Machine-learning estimates, not calculations

HoAuSn (110) on thallium bromide (110) by ML-estimated r2SCAN+rVV10 => work of separation 1.03 J m-2
nickel monosilicide (011) on YCuS2 (100) by ML-estimated r2SCAN+rVV10 (remark: this method failed a lab check: work of separation) => work of separation 1.04 J m-2
antimony selenide (100) on strontium titanate (100) by ML-estimated r2SCAN+rVV10 => work of separation 0.4 J m-2
ZrRu (100) on Zr2Se (010) by ML-estimated r2SCAN+rVV10 => work of separation 4.13 J m-2
ZrIr3 (110) on platinum silicide (100) by ML-estimated r2SCAN+rVV10 => work of separation 4.73 J m-2
I4/m Nb5Te4(110) on I41/amd Sn(101) by ML-estimated r2SCAN+rVV10 => work of separation 0.69 J m-2
AuSn (0001) on aluminum phosphide (111)B by ML-estimated r2SCAN+rVV10 (remark: this method failed a lab check: work of separation) => work of separation 1.67 J m-2
strontium (001) on an YLF (101) (scheelite structure) substrate by ML-estimated r2SCAN+rVV10 (remark: this method failed a lab check: a work of adhesion's change between two substrates) => work of separation 0.49 J m-2